Surrogate-model predictions

With surrogate r2SCAN+rVV10, we obtain for Pm-3m TiIr3(111)/Fd-3m SrPd2(111) an interfacial work of separation of 3 J m-2.
With surrogate r2SCAN+rVV10, we obtain for V(110) on Bi2O3(−101) (bismite structure) (remark: this method failed a lab check: a work of adhesion's change between two substrates) an interfacial work of separation of 3.16 J m-2.
With surrogate r2SCAN+rVV10, we obtain for Pmmn Cu3Sn(100)/C2/c Ta6S(100) an interfacial work of separation of 2.82 J m-2.
Calculations on Pm-3m TiRu(100)/P4/nmm ZrS(001) with surrogate r2SCAN+rVV10 yield an interfacial work of separation of 2.3 J m-2.
Calculations on an Ag(001)/YOF(0001) stack with surrogate r2SCAN+rVV10 (remark: this method failed a lab check: a work of adhesion's change between two substrates) yield an interfacial work of separation of 0.46 J m-2.
Calculations on Pm-3m YbIn(100)/P6/mmm VB2(10-12) with surrogate r2SCAN+rVV10 yield an interfacial work of separation of 3.01 J m-2.
With surrogate r2SCAN+rVV10, we obtain for Im-3m Li(110) on Cmc21 MoP2(010) an interfacial work of separation of 2.1 J m-2.
Calculations on I41md NbAs(103)/P63mc PbI2(0001) with surrogate r2SCAN+rVV10 (remark: this method failed a lab check: work of separation) yield an interfacial work of separation of 0.31 J m-2.